Estimated by a model fitted to DFT

crystal; method; remark; interfacial work of separation [J/m2]
RuB2 (001)/Ru (10-11); surrogate r2SCAN+rVV10; -; 4.44
Fm-3m NbC(100) on C2/c Lu2SiO5(10-1); surrogate r2SCAN+rVV10; this method failed a lab check: work of separation; 1.17
R-3m Sb(0001) on Immm Rb2PtS2(001); surrogate r2SCAN+rVV10; this method failed a lab check: work of separation; 0.31
Ir4Si5 (001)/PdGe (011); surrogate r2SCAN+rVV10; -; 2.86
Ag(111) on V2O5(001) (shcherbinaite structure); surrogate r2SCAN+rVV10; this method failed a lab check: a work of adhesion's change between two substrates; 0.82
Nb (111)/Nb3Ge (111); surrogate r2SCAN+rVV10; -; 4.2
W2C (010)/V6Si5 (010); surrogate r2SCAN+rVV10; -; 4.77
tetragonal MoO2 (101)/BaAgSb (0001); surrogate r2SCAN+rVV10; this method failed a lab check: work of separation; 0.93
β-W (110)/ThNi2 (10-11); surrogate r2SCAN+rVV10; -; 4.25
Ir2P (100)/VIr3 (100); surrogate r2SCAN+rVV10; -; 8.06
Pnma ZrGe(010) on R-3m KDyS2(0001); surrogate r2SCAN+rVV10; this method failed a lab check: work of separation; 0.67
Pb (111)/rock salt-structured ZrN (001) interface; surrogate r2SCAN+rVV10; this method has passed no lab check, and failed one on pairs that react; 1.22
Ti8C5 (0001)/AlTi4N3 (0001); surrogate r2SCAN+rVV10; -; 6.01
K2O (110)/SiC (100) [F-43m]; surrogate r2SCAN+rVV10; -; 2.82
Na2HgO2 (001)/Bi2MgO6 (100); surrogate r2SCAN+rVV10; -; 0.62
Re (10-10)/NiMnSb (100); surrogate r2SCAN+rVV10; -; 3.88